Estimated by a model fitted to DFT

ML-predicted r2SCAN+rVV10 run on Fd-3m MgCu2(111) on Fd-3m ZnCr2O4(100) (remark: this method failed a lab check: work of separation) finished: work of separation per unit area = 2.8 J/m²
ML-predicted r2SCAN+rVV10 run on Pt₃Ge(101)/Ta₂O₅(100) interface (remark: this method failed a lab check: work of separation) finished: work of separation per unit area = 1 J/m²
ML-predicted r2SCAN+rVV10 run on Fe(110)/Ba₃V₂O₈(01-12) interface (remark: this method failed a lab check: work of separation) finished: work of separation per unit area = 0.9 J/m²
ML-predicted r2SCAN+rVV10 run on TiAlN₂(110) [rock salt (100)]/Y₅Si₃(10-10) interface finished: work of separation per unit area = 1.7 J/m²